ZrRuSi in contact with GaAs(110) | ML-r²SCAN | γ_int: 0.85 J/m²
WN on GaP(110) | ML-r²SCAN | γ_int: -0.78 J/m²
Pd2Ga in contact with CdTe(110) | ML-r²SCAN | γ_int: 0.84 J/m²
Ti2AlN on O-terminated diamond(111) | ML-r²SCAN | γ_int: -7.10 J/m²
Pd5B2 in contact with diamond(111) | ML-r²SCAN | γ_int: 3.71 J/m²
YZn on AlGaN2(0001) | ML-r²SCAN | γ_int: 0.01 J/m²
VRh3 on ZnS(110) | ML-r²SCAN | γ_int: 1.12 J/m²
ScGe in contact with GaSb(110) | ML-r²SCAN | γ_int: 0.38 J/m²
Sc in contact with c-BN(110) | ML-r²SCAN | γ_int: 0.25 J/m²
GdSi2 on AlP(001) | ML-r²SCAN | γ_int: -0.03 J/m²
ZrH in contact with diamond(111) | ML-r²SCAN | γ_int: 2.16 J/m²
GdSi2 on Ge(110) | ML-r²SCAN | γ_int: -0.13 J/m²
NbRh in contact with diamond(001) | ML-r²SCAN | γ_int: 3.80 J/m²
Ta3B4 on GaN(000-1) | ML-r²SCAN | γ_int: 1.35 J/m²
La3Sn7 in contact with β-Ga2O3(-201) | ML-r²SCAN | γ_int: -1.72 J/m²
MoNi3 in contact with O-terminated diamond(001) | ML-r²SCAN | γ_int: -0.76 J/m²
HfSi on GaN(0001) | ML-r²SCAN | γ_int: 0.38 J/m²
ZrGa in contact with Ge(110) | ML-r²SCAN | γ_int: 0.10 J/m²
CaGe2 in contact with BP(110) | ML-r²SCAN | γ_int: 0.91 J/m²
Ni in contact with Ga2AsSb(001) | ML-r²SCAN | γ_int: 0.63 J/m²
TiPdGe on BeTe(110) | ML-r²SCAN | γ_int: 0.92 J/m²
LaPb3 in contact with 4H-SiC(000-1) | ML-r²SCAN | γ_int: 1.54 J/m²
ScSn2 on Si(001), with segregated Pt | ML-r²SCAN | γ_int: 0.18 J/m²
W2B in contact with 3C-SiC(110) | ML-r²SCAN | γ_int: 2.91 J/m²